Predictions of a model fitted to DFT (not simulated directly):

ordered CeMo₀.₅W₁.₅O₈ (P1̄) by ML-HSE06 → electronic dielectric constant 3.92
Tl₂V₃FeS₆O₂₄ (P2₁/m) by ML-PBEsol+U → electronic dielectric constant 3.74